Values estimated by a neural network (not first-principles results)

At the ML-r2SCAN+rVV10 with HSE06 band edges level, cubic ZnSe(110) grown on Ca3P4(110) (Fdd2), fit 2 shows a valence offset (film less substrate) of -0.9 eV.

At the ML-r2SCAN+rVV10 with HSE06 band edges level, cubic AgBr(110) grown on cubic Si(110), fit 4 shows a valence offset (film less substrate) of -1.0 eV.

According to ML-r2SCAN+rVV10 with HSE06 band edges, I4/mmm Nd2O2Te(103) on Fm-3m TmN(100) (remark: 4f levels left out) has a valence offset (film less substrate) of -0.1 eV.

At the ML-r2SCAN+rVV10 with HSE06 band edges level, orthorhombic YF3(010) grown on SiO2(100) (I-42d) shows a valence offset (film less substrate) of -1.2 eV.